Surrogate-model predictions (not calculations)

formula & symmetry & case & functional & result \\
\hline
trigonal Li$_{6}$Ga$_{4}$HgPbF$_{24}$ & No. 150 & - & ML-DFT (r2SCAN) & κ$_{L}$ (avg., isotopically pure, 300 K, r2SCAN-BTE) 1.49 W m-1 K-1 \\
hexagonal YVO$_{3}$ & No. 185 & at T = 300 K & ML-r2SCAN+U & isotopically pure κ$_{ph}$ 11.2 W m-1 K-1 \\